To the reader: each result here is what a machine-learned model estimates the named functional would give, not a calculation or measurement. Some random noise has been added.

For a system consisting of an extra O atom between lattice sites bound to a vacancy decorated with four Be on adjacent substitutional sites in germanium, the ML-estimated HSE06 interstitial detachment energy (cost of moving the added interstitial far from the cluster, all species neutral) is 3.97 eV.
The value we adopt for the ML-estimated r2SCAN work of separation (relaxed, with the impurity staying on whichever surface gives the lower energy) of the cobalt(0001)/Al-terminated vanadium aluminum carbide (0001) (211 MAX structure) interface after the addition of O at an areal density of 8.0 nm^-2 (remark: not checked against measurements) is 1.8 J/m².
Using ML-estimated HSE06, we find that the pairing energy (energy cost of separating the pair) for neutral pair from neutral constituents for B_Si–Pd_i in 4H-CSi is 4.3 eV.
System: the AsMg2V cluster in diamond-cubic Ge (Fd-3m) (remark: all defects neutral); functional: ML-estimated HSE06; total cluster binding energy: 4.22 eV.
For the Ca–Pd complex (Ca(Ge)–Pd(Si)) in zinc-blende Si0.5Ge0.5 (an ordered alloy), ML-estimated HSE06 gives the pairing energy (> 0 is attractive) for neutral defects as about 2.0 eV.
The value we adopt for the ML-estimated HSE06 Eb (neutral pair from neutral constituents, positive means attraction) of the vacancy-gold pair (V_Al–Au_i) in rhombohedral LaAlO3 (R-3c, rhombohedral) is 5.64 eV.
ML-estimated HSE06 puts the pair binding energy for neutral pair from neutral constituents (energy released on pairing) for a silicon–sulfur defect pair (Si_O–S_O) in HfO2 (Pca2_1) at 0.1 eV.
ML-estimated HSE06 binding energy (positive if they attract) (between neutral defects) for an yttrium-for-aluminum substitution paired with a zinc interstitial defect in rhombohedral LaAlO₃: 0.9 eV.
Here the pairing energy (neutral pair from neutral constituents, > 0 is attractive) for an interstitial iron atom complexed with iron at the germanium position in zincblende SiGe (ordered alloy structure) is given by ML-estimated HSE06 as 1.8 eV.
